Estimates, from a fitted model

# ML-estimated high-frequency dielectric constant; ML-estimated enthalpy of formation [eV/atom]
NiBr, 5.7 -0.46
FeP3, 18.4 -0.41
SrCu2PbS4, 7.8 -0.82
Sc2HgS4 (No. 227), 6.8 -1.62
CsZnF3, 2.22 -2.86
SbBr5, 4.46 -0.47
K2Mg2CoF9, 1.90 -3.23
Eu3Fe2As4O15, 3.73 -2.18
SrZn2WN4, 5.6 -0.64
Zn2Mg2Fe12O22, 4.94 -1.88
LaMnNO, 6.9 -2.01
TbScS3 (No. 62), 7.1 -2.27
Zr0.77Sm0.23O1.9, 4.51 -3.82
Sr3WN4, 4.84 -1.09
TaAg3Se4, 5.3 -0.45